Output of a DFT surrogate for known or invented materials.

With ML-DFT-r2SCAN, we obtain for Sc2CoAl4Fe2 (I4/mmm) a ρ(300 K) of 39 μΩ cm. Calculations on Li₃Nb₃Ni₈P₉O₃₉ (P1̄) (at 300 K) with ML-r²SCAN+U yield a phonon thermal conductivity of the isotopically pure crystal of 3.1 W m-1 K-1. Calculations on the (403̄) face of Ag₂S₅ (C2) with ML-r²SCAN+rVV10 yield a surface energy σ of 0.3 J m-2. Calculations on Y₂GaTe (Cmcm) with ML-DFT-r2SCAN yield a modulus of rigidity of 41 GPa. With ML-DFT-r2SCAN, we obtain for Pb3NdAlTi3O12 (P-1) a CBM effective mass of 1.5 m0. With ML-DFT-HSE06, we obtain for As₁₅NbO₃₂ (P4̄m2) an estimated Eg of 3.8 eV. Calculations on an OsTa electrode on HfSiO₄ with ML-DFT-r2SCAN (remark: a learned potential made the glass) yield a work of separation with slabs frozen at the interface geometry of 2.2 J m-2. Calculations on P substituting for Si in orthorhombic bismuth metasilicate (Cmc2₁) with ML-DFT-HSE06 (remark: further charges may be stable) yield a (0/1−) defect level above the top of the valence band of 3.9 eV.